formula & functional & n-type SBH [eV] \\
\hline
W(110) on LaGaO3(120) (orthorhombic perovskite structure) & ML-r²SCAN+rVV10 with HSE06 band edges & 1.99 \\
RuAl (110)/La-terminated La2SiO5 (010) (X1 oxyorthosilicate type) interface & ML-r²SCAN+rVV10 with HSE06 band edges & 2.38 \\